The numbers that follow are not calculations or measurements: all are machine-learned estimates of what the specified method would give. Some random noise has been added.

Method: ML-predicted HSE06; property: pair binding energy (energy of the isolated neutral defects minus that of the neutral pair); structure: Ti on the Si sublattice immediately neighbouring the F-on-Si substitution in silicon; value: 3.0 eV.
The ML-predicted HSE06 value of the binding energy for Zn at a site normally held by Ge and substitutional F on the Ge site on neighbouring sites in SiGe, ordered as zinc blende (the real alloy is random) (remark: all defects neutral) is 1.32 eV.
System: Si (Fd-3m) containing the Zr-on-Si substitution and one Al atom in an interstitial position as nearest neighbours; functional: ML-predicted HSE06; neutral-pair binding energy (positive when the pair is more stable than its separate neutral parts): 1.4 eV.
For reference, the ML-predicted HSE06 neutral complex binding energy for an extra F atom between lattice sites adjacent to the Pt interstitial in Ge (Fd-3m) is about 1.0 eV.
Applied to the W interstitial next to Ba substituting for Si in SiGe (F-43m), ML-predicted HSE06 gives the pair binding strength (energy by which the neutral pair lies below its separate neutral constituents) as 2.6 eV.
Question: For the defect formed when an empty Ge lattice site captures an extra Zr atom between lattice sites in SiGe, ordered as zinc blende (the real alloy is random), what is the binding energy (energy released when two neutral defects form a neutral pair) in ML-predicted HSE06? Answer: 1.98 eV.
As for a vacancy decorated with two Be and one S on adjacent substitutional sites in Si (Fd-3m), the total neutral-cluster binding energy with ML-predicted HSE06 comes out at 5.9 eV.
